Machine-learning estimates, not calculations

With ML-predicted HSE06, we obtain for mobile interstitial B in charge state +3 in β-Si3N4 a rate-limiting migration barrier of 0.72 eV.